Formula & Space group & Case & Method & Remark & Result \\
\hline
CaAg on indium phosphide (001) & - & - & ML-r2SCAN with HSE06 band edges & this method failed a lab check & electron Schottky barrier -0.1 eV \\
amorphous Mo54Ti15Si15Fe16 & - & - & ML-r2SCAN meta-GGA & a learned potential made the glass; the modulus is about 15% above a fully relaxed glass's & modulus of elasticity 163 GPa \\
C20H20Cu5N6O14 & P-1 & - & ML-r2SCAN+rVV10 & - & electron band mass 22 m_e \\
Zr2CuAl & P4/mmm & - & ML-r2SCAN meta-GGA & - & E_f -0.3 eV atom⁻¹ \\
In0.5625Ga0.4375As/Al0.25Ga0.75As0.625Sb0.375 on GaAs(001) & - & - & ML-HSE06 + SOC & this method failed a lab check & barrier height for holes going from In0.5625Ga0.4375As to Al0.25Ga0.75As0.625Sb0.375 -0.2 eV \\
Sc6WO12 & R-3 & neutral O vacancy, O-rich growth conditions & ML-r2SCAN meta-GGA & - & defect formation energy 6.0 eV \\
amorphous S52Al48 oxynitride with 18% N & - & - & ML-r2SCAN+rVV10 & a learned potential made the glass & mass per unit volume 3.0 g/cm^3 \\
titanium nitride (110)–ML gallium selenide interface & - & - & ML-r2SCAN+rVV10 & - & unrelaxed interfacial cleavage energy 1.6 J m⁻² \\
monolayer PtSe2 on Ru(0001) & - & - & ML-r2SCAN+rVV10 & - & unrelaxed interfacial cleavage energy 1.9 J m⁻² \\
LiMnAu6 & Fm-3m & - & ML-r2SCAN meta-GGA & - & electrical resistivity at 300 K 12 μΩ·cm \\
Sr2ScCo6P3S12 & P2/m & - & ML-optB86b-vdW & - & estimated band-gap energy 0.0 eV \\
C5H10Cl3CeO2 & C2/m & - & ML-r2SCAN+rVV10 & - & hole mass 47 m_e \\
BeSe & F-43m & Li replacing Be & ML-r2SCAN with HSE06 band edges & further charges may be stable & transition level ε(0/−1) measured from the VBM 0.5 eV \\
Mg2PdAl & P63/mmc & - & ML-r2SCAN meta-GGA & - & E_f -0.5 eV atom⁻¹ \\
BaNbO2N & Pmc21 & - & ML-r2SCANh & - & optical permittivity ε_opt 5.8 \\
Ca5MgSe6 & C2/m & - & ML-r2SCAN meta-GGA & - & electronic dielectric permittivity εel (r2SCAN meta-GGA) 5.2 \\